Estimates, from a fitted model

# ML-estimated forbidden gap [electron volts]
GeSb2S6: 1.92
Nb2CrSiO6: 0.66
LiCa0.04Cd0.96CO3F (P-6m2): 5.43
Rb4CdSb2Cl12: 2.98
MoSeO: 1.44
Ti0.97Fe0.03O2: 3.13
Lu0.43Dy0.57VO4: 3.63
Ca2As2S2Se3: 1.77
LiZnSbO4: 3.78
CdO0.3S0.7 (P63mc): 2.08
BiFe0.97Ni0.03O3: 2.27
NaGaS2 (R-3m): 3.36
Cu6TeS5Br: 1.47
Cu2Ta2O7: 2.47
Na2Ni2(SO4)3: 4.44
CeTl2Sb2S7: 1.54
MnGa1.9In0.1S4: 3.46
KO4PPb: 4.45
Ba1.2Sr0.8YInTe5: 1.32
Sc2Te4Zn: 0.59
CuIn2Se4: 0.98
MnGe0.97Si0.03O3: 3.74
MoSe1.4Te0.6: 1.36
SrFeSeO: 1.53